Output of a DFT surrogate (not calculations).

ML-r2SCAN run on LaMg3Al12Zn2Co6 (space group Amm2, no. 38) finished: E_f = -0.30 eV per atom